Estimated by a model fitted to DFT

[ML-estimated r2SCAN+rVV10] rhombohedral Mo3Te4(10-11)/tetragonal K2PtCl4(201) stack (remark: this method failed a lab check: work of separation): work of separation W_sep = 0.29 J/m2
[ML-estimated r2SCAN+rVV10] cubic Au(111)/tetragonal CsAgO(110) stack (remark: this method failed a lab check: work of separation): work of separation W_sep = 0.65 J/m2
[ML-estimated r2SCAN+rVV10] cubic Ba3SnO(110)/cubic ZrIr3(100) stack: work of separation W_sep = 2.17 J/m2
[ML-estimated r2SCAN+rVV10] I4/mcm Ta2Si(101) on P4/nmm LaSF(001) (remark: this method failed a lab check: work of separation): work of separation W_sep = 1.75 J/m2
[ML-estimated r2SCAN+rVV10] cubic ScPd3(110)/hexagonal Hf5Si3(10-11) stack: work of separation W_sep = 4.1 J/m2
[ML-estimated r2SCAN+rVV10] orthorhombic TiB(101)/hexagonal Ti(10-10) stack: work of separation W_sep = 5.34 J/m2
[ML-estimated r2SCAN+rVV10] cubic Cs2PtCl6(111)/orthorhombic Ag3PS4(100) stack: work of separation W_sep = 0.28 J/m2
[ML-estimated r2SCAN+rVV10] hexagonal Ti5Si3(10-10)/tetragonal Ti5Te4(100) stack: work of separation W_sep = 1.72 J/m2